InAs/In0.6875Ga0.3125As0.4375Sb0.5625 on Al0.875Ga0.125Sb(110)
functional: ML-HSE06 + spin-orbit coupling
remark: this method failed a lab check
VBO (first layer − the second layer): -0.40 eV

AlxGa1−xAs (x = 0.3125)–In0.5Al0.25Ga0.25As0.25P0.75 heterointerface, (001) orientation, at the in-plane lattice constant of InP
functional: ML-HSE06 + spin-orbit coupling
remark: this method failed a lab check
VBO (first layer − the second layer): 0.33 eV

GaSb/In0.0625Al0.9375Sb on In0.555Ga0.445As(001)
functional: ML-HSE06 + spin-orbit coupling
remark: this method failed a lab check
VBO (first layer − the second layer): 0.40 eV

MgS0.8125Se0.1875/Si0.875Sn0.125 on Ge(001)
functional: ML-HSE06 + spin-orbit coupling
remark: this method failed a lab check
VBO (first layer − the second layer): -2.17 eV

InxGa1−xAs (x = 0.1875)–InxAl1−xP (x = 0.5625) heterointerface, (001) orientation, at the in-plane lattice constant of Si0.09375Ge0.90625
functional: ML-HSE06 + spin-orbit coupling
remark: this method failed a lab check
VBO (first layer − the second layer): 0.77 eV

In0.75Ga0.25As0.75Sb0.25–In0.1875Al0.8125As0.75Sb0.25 heterointerface, (001) orientation, at the in-plane lattice constant of Al0.8125Ga0.1875As
functional: ML-HSE06 + spin-orbit coupling
remark: this method failed a lab check
VBO (first layer − the second layer): 0.55 eV

InxGa1−xN (x = 0.25)–InxGa1−xN (x = 0.3125) heterointerface, (10−10) orientation, at the in-plane lattice constant of ZnO
functional: ML-HSE06 + spin-orbit coupling
remark: this method failed a lab check
VBO (first layer − the second layer): -0.10 eV

AlxGa1−xAs (x = 0.75)–Ge heterointerface, (110) orientation, at the in-plane lattice constant of Si
functional: ML-HSE06 + spin-orbit coupling
remark: this method failed a lab check
VBO (first layer − the second layer): -1.09 eV

GaAs1−xSbx (x = 0.6875)–Al0.4375Ga0.5625As0.5Sb0.5 heterointerface, (110) orientation, at the in-plane lattice constant of InP
functional: ML-HSE06 + spin-orbit coupling
remark: this method failed a lab check
VBO (first layer − the second layer): 0.42 eV

InxGa1−xAs (x = 0.6875)–In0.25Al0.75As0.75Sb0.25 heterointerface, (110) orientation, at the in-plane lattice constant of InAs0.875Sb0.125
functional: ML-HSE06 + spin-orbit coupling
remark: this method failed a lab check
VBO (first layer − the second layer): 0.04 eV

ZnS0.375Te0.625/Al0.75Ga0.25As0.5625Sb0.4375 on ZnTe(001)
functional: ML-HSE06 + spin-orbit coupling
remark: this method failed a lab check
VBO (first layer − the second layer): -0.37 eV

In0.375Ga0.625As/Hg0.625Cd0.375S0.75Se0.25 on InP(001)
functional: ML-HSE06 + spin-orbit coupling
remark: this method failed a lab check
VBO (first layer − the second layer): 0.63 eV

Si–Si1−xGex (x = 0.40625) heterointerface, (001) orientation, at the in-plane lattice constant of Ge0.9Sn0.1
functional: ML-HSE06 + spin-orbit coupling
remark: this method failed a lab check
VBO (first layer − the second layer): -0.18 eV

GaAs1−xPx (x = 0.125)–AlP1−xSbx (x = 0.0625) heterointerface, (110) orientation, at the in-plane lattice constant of In0.0625Al0.9375P
functional: ML-HSE06 + spin-orbit coupling
remark: this method failed a lab check
VBO (first layer − the second layer): 0.89 eV

InxGa1−xAs (x = 0.3125)–GaAs1−xSbx (x = 0.375) heterointerface, (110) orientation, at the in-plane lattice constant of InP
functional: ML-HSE06 + spin-orbit coupling
remark: this method failed a lab check
VBO (first layer − the second layer): -0.30 eV

In0.375Ga0.625As0.0625Sb0.9375–CdSe1−xTex (x = 0.1875) heterointerface, (001) orientation, at the in-plane lattice constant of InAs
functional: ML-HSE06 + spin-orbit coupling
remark: this method failed a lab check
VBO (first layer − the second layer): 1.24 eV